Approximate values: calculated results with some random noise added.

Next is a bilayer with Bi2Te3 on top of PbI2, where approximate r²SCAN+rVV10 with HSE06 band edges puts the conduction band offset (top layer relative to the bottom layer) at about -0.7 eV.
Based on approximate r²SCAN (Ansatz, unrelaxed, k points: 4), the electron SBH shift for Ga substituting for Si in plane 4 (site 2, 4 Si neighbors) at the a-Co0.50Si0.50/Si interface, sample 2 is estimated at 0.34 eV.
The approximate HSE06 E_mig along [0 0 1] for interstitial He (He_{i}) diffusion in wurtzite BeO (q = 0) is 1.8 eV.
When copper containing dissolved magnesium at 400 kelvin is treated with approximate r2SCAN, the segregation energy at the most favorable site is -0.76 eV.
Next is Sb in place of P at the interface of In0.5Al0.5P on In0.5Ga0.5P(001) (1.55×10¹⁴ per cm²), where approximate r2SCAN puts the E(P site, 7th In0.5Ga0.5P atomic layer) − E(main interface site) at about 0.05 eV.
Approximate r²SCAN+rVV10 with HSE06 band edges | the Lu2O3 (110)/Cu3TaTe4 (110) heterointerface | conduction band offset (film relative to the substrate) | 1.88 eV
The approximate HSE06 data give the energy of segregation from the silicon interior to the interface for the Si/Si0.75Ge0.25(001) heterostructure with As replacing an interfacial Ge or Si atom (1.66×10¹⁴ atoms/cm²) (remark: the alloy is an ordered stand-in) as -0.04 eV.
The approximate HSE06 data give the energy of segregation from the silicon interior to the interface for an interstitial copper impurity at the film-substrate interface of Si0.5Ge0.5 on Si(110) (1.19×10¹⁴ atoms/cm²) (remark: the alloy is an ordered stand-in) as 0.02 eV.
The entry for the B-Sc pair (B_{C}–Sc_{Si}) in 4H-SiC (remark: B_C–Sc_Si can rearrange into a lower defect) records the approximate HSE06 association energy for (B_{C}–Sc_{Si})× formed from B_{C}× + Sc_{Si}× (positive means attraction) as about 1.4 eV.
Going by approximate HSE06, the association energy for Fermi level at the conduction band minimum (positive means attraction) for the B-Sc pair (B_{C}–Sc_{Si}) in 4H-SiC (P6_3mc) (remark: B_C–Sc_Si can rearrange into a lower defect) should be -1.73 eV.
